Surrogate-model predictions for materials that may not exist (not simulated directly)

ML-HSE06 run on TiSiOF6 in P21/c finished: estimated band gap = 5.9 eV
ML-r²SCAN+rVV10 run on amorphous S75Ca25 oxide (remark: a learned potential made the glass) finished: ΔEf = -2.2 eV atom⁻¹
ML-HSE06 run on CsPrS2 in R-3m finished: high-frequency dielectric constant = 4.5
ML-r2SCAN run on largely disordered Zr3Ba/a-HfO2 interface, with 7 interfacial O atoms per nm² (remark: a learned potential made the glass) finished: unrelaxed work of separation = 3.1 J m⁻²
ML-rev-vdW-DF2 run on triclinic La12Cu5GeIn3S28 in P1, no. 1 finished: E_f = -1.6 eV atom⁻¹
ML-r²SCAN+rVV10 run on hexagonal CuS (0001) with a tetragonal Bi2OS2 (001) overlayer (remark: this method failed a lab check) finished: work of separation = 0.8 J m⁻²
ML-r2SCAN run on Ag3GaS3 in P21/c, (010) surface finished: E_vac − E_VBM = 5.8 eV
ML-r2SCAN run on trigonal Zr3Ta2N6 (zirconium tantalum nitride) in P-3m1, no. 164, (10-10) surface plane finished: surface formation energy = 1.8 J m⁻²